Rough figures, taken from calculations and perturbed at random

bixbyite In2O3, nitrogen replacing oxygen paired with titanium replacing indium by approximate DFT-HSE06 => pairing energy (isolated defects minus complex) for (N_O-Ti_In)^••• formed from N_O^•• + Ti_In^• 0.33 eV
GaAs, gallium on the arsenic site paired with sulfur replacing arsenic by approximate DFT-HSE06 => pairing energy (isolated defects minus complex) for EF = Ev + Eg/2 0.46 eV
monoclinic ZrO2, scandium replacing zirconium paired with silicon replacing zirconium by approximate DFT-HSE06 => pairing energy (isolated defects minus complex) for neutral pair from neutral constituents 0.36 eV
baddeleyite-type HfO2, sulfur replacing oxygen paired with zirconium replacing hafnium by approximate DFT-HSE06 => pairing energy (isolated defects minus complex) for (S_O-Zr_Hf)^× formed from S_O^× + Zr_Hf^× 0.31 eV
zincblende SiC, boron replacing silicon paired with a missing silicon atom by approximate DFT-HSE06 (remark: B_Si–v_Si(0) can rearrange into a lower defect; B_Si–v_Si can rearrange into a lower defect; v_Si(+1) can rearrange into a lower defect; v_Si can rearrange into a lower defect) => pairing energy (isolated defects minus complex) for p-type limit, EF = Ev 0.88 eV
α-quartz SiO2, hafnium replacing silicon paired with a native oxygen interstitial by approximate DFT-HSE06 => pairing energy (isolated defects minus complex) for (Hf_Si-O_i)^× formed from Hf_Si^× + O_i^× 0.23 eV
wurtzite ZnO [P63mc], F on O's site next to Mg on Zn's site by approximate DFT-HSE06 => pairing energy (isolated defects minus complex) for neutral pair from neutral constituents -0.48 eV
C [Fd-3m], arsenic on a lattice site paired with a native carbon interstitial by approximate DFT-HSE06 => pairing energy (isolated defects minus complex) for (As_C-C_i)^× formed from As_C^• + C_i′ 4.23 eV